Machine-learning estimates, not calculations

Calculations on a nearest-neighbor pair of titanium substituting for hafnium and a Cd_Hf substitution in monoclinic HfO2 (P21/c) with ML-estimated HSE06 yield an energy released by the reaction Cd_Hf(-1) + Ti_Hf(0) → Cd_Hf–Ti_Hf(-1) of 0.3 eV. Calculations on the As_Si-Ru_C complex in 4H-SiC with estimated HSE06 yield a E_B (neutral) of 1.85 eV.